Q: What does ML-r2SCAN+rVV10 give for ZnAsI3 in bilayer form (remark: this method failed a lab check)?
A: The separation work is 0.219 J m⁻².

Task: estimate the ML-r2SCAN+rVV10 result for SrBr2 in bilayer form (remark: this method failed a lab check).
Answer: separation work 0.219 J m⁻²

Task: estimate the ML-r2SCAN+rVV10 result for CrPSe3 in bilayer form (remark: this method failed a lab check).
Answer: separation work 0.287 J m⁻²

Q: What does ML-r2SCAN+rVV10 give for Ta4Cl2ZrSe12 in bilayer form (remark: this method failed a lab check)?
A: The separation work is 0.309 J m⁻².

Task: estimate the ML-r2SCAN+rVV10 result for bilayer CoPS4 (remark: this method failed a lab check).
Answer: separation work 0.264 J m⁻²

Q: What does ML-r2SCAN+rVV10 give for AuI in bilayer form (remark: this method failed a lab check)?
A: The separation work is 0.262 J m⁻².

Q: What does ML-r2SCAN+rVV10 give for La2PBr2 in bilayer form (remark: this method failed a lab check)?
A: The separation work is 0.203 J m⁻².

Q: What does ML-r2SCAN+rVV10 give for PtBr2 in bilayer form (remark: this method failed a lab check)?
A: The separation work is 0.270 J m⁻².

Task: estimate the ML-r2SCAN+rVV10 result for bilayer CaPS3 (remark: this method failed a lab check).
Answer: separation work 0.203 J m⁻²

Q: What does ML-r2SCAN+rVV10 give for bilayer PdBr2 (remark: this method failed a lab check)?
A: The separation work is 0.262 J m⁻².

Task: estimate the ML-r2SCAN+rVV10 result for TiTaO4 in bilayer form (remark: this method failed a lab check).
Answer: separation work 0.443 J m⁻²

Task: estimate the ML-r2SCAN+rVV10 result for Nb2SiS2 in bilayer form (remark: this method failed a lab check).
Answer: separation work 0.384 J m⁻²

Task: estimate the ML-r2SCAN+rVV10 result for LaOI in bilayer form (remark: this method failed a lab check).
Answer: separation work 0.257 J m⁻²

Task: estimate the ML-r2SCAN+rVV10 result for YBr3 in bilayer form (remark: this method failed a lab check).
Answer: separation work 0.160 J m⁻²

Q: What does ML-r2SCAN+rVV10 give for ThTe2Br2 in bilayer form (remark: this method failed a lab check)?
A: The separation work is 0.229 J m⁻².

Q: What does ML-r2SCAN+rVV10 give for bilayer SrHBr (remark: this method failed a lab check)?
A: The separation work is 0.320 J m⁻².